Estimates, from a fitted model

Update: Ca₂YbB₂BrO₆ ML-estimated average atomic volume is 13.24 Å³.